formula & space group & theory & ΔE_f [eV atom⁻¹] \\
\hline
Nb₇V₇WPoO₄₀ & Cm, no. 8 & ML-r2SCANh & -2.6 \\